{"formula": "Rb₅IBr₄", "sg": "Immm", "xc": "ML-r2SCAN and r2SCAN+rVV10", "optical dielectric constant": 2.49}
{"formula": "Rb₈SbTe₇", "sg": "C2/c", "xc": "ML-r2SCAN and r2SCAN+rVV10", "optical dielectric constant": 4.93}
{"formula": "Na2V4O11", "sg": "C2", "xc": "ML-r²SCAN", "r2SCAN electronic dielectric constant": 4.63}
{"formula": "Na2HfF6", "sg": "P-31m", "xc": "ML-HSE06", "optical dielectric constant": 1.95}
{"formula": "In(MoO₃)Br", "sg": "P2₁/c", "xc": "ML-r2SCAN and r2SCAN+rVV10", "optical dielectric constant": 5.47}
{"formula": "Li₃Sc₅Al₆P₁₂O₄₈", "sg": "C2/c", "xc": "ML-r²SCAN", "optical dielectric constant": 2.80}
{"formula": "K2Cu2ThS4", "sg": "C2/m", "xc": "ML-r²SCAN", "r2SCAN electronic dielectric constant": 5.42}
{"formula": "Mg₂(AsO₄)F", "sg": "Pna2₁", "xc": "ML-HSE06", "optical dielectric constant": 2.59}
{"formula": "Ca₈Mg₇ZnSn₈S₃₂", "sg": "R3m", "xc": "ML-r²SCAN", "r2SCAN electronic dielectric constant": 5.43}
{"formula": "Th(CN₂)₂", "sg": "Fddd", "xc": "ML-r²SCAN", "r2SCAN electronic dielectric constant": 4.80}
{"formula": "RbCd₆AuS₅O₁₁", "sg": "P3", "xc": "ML-HSE06", "optical dielectric constant": 3.61}
{"formula": "Ca₂MgZnTe₄", "sg": "C2/m", "xc": "ML-r2SCAN and r2SCAN+rVV10", "optical dielectric constant": 7.21}
{"formula": "Ca₃La₅Ti₃Al₉O₃₀", "sg": "P4̄", "xc": "ML-r2SCANh", "optical dielectric constant": 3.74}
{"formula": "Mg₈BeHg₇S₁₆", "sg": "P4̄m2", "xc": "ML-r²SCAN", "r2SCAN electronic dielectric constant": 5.47}
{"formula": "AlSnSiP", "sg": "Aea2", "xc": "ML-r²SCAN", "optical dielectric constant": 11.3}
{"formula": "AgNbN₂", "sg": "I4̄2d", "xc": "ML-r²SCAN", "optical dielectric constant": 8.6}
{"formula": "Rb7VIn3Ni3F21", "sg": "Cc", "xc": "ML-HSE06", "optical dielectric constant": 2.42}
{"formula": "BaBe₇Tl₈N₈", "sg": "P2₁/c", "xc": "ML-HSE06", "optical dielectric constant": 8.5}
{"formula": "Al2In3Ga3As8", "sg": "P1", "xc": "ML-r²SCAN", "r2SCAN electronic dielectric constant": 10.8}
{"formula": "LiCu(ClO₃)₃", "sg": "P1̄", "xc": "ML-HSE06", "optical dielectric constant": 2.69}
{"formula": "Mn3Sb4(I2H4)2(OH)2S8", "sg": "P-1", "xc": "ML-r2SCAN+rVV10 and PBEsol+U", "optical dielectric constant": 6.78}
{"formula": "TbDyO₃", "sg": "P6₃cm", "xc": "ML-HSE06", "optical dielectric constant": 3.63}
{"formula": "Y₃Lu₈Sc₄N₁₅", "sg": "P2₁/c", "xc": "ML-r²SCAN", "optical dielectric constant": 9.6}
{"formula": "ScNb3O9", "sg": "Cc", "xc": "ML-r²SCAN", "optical dielectric constant": 4.88}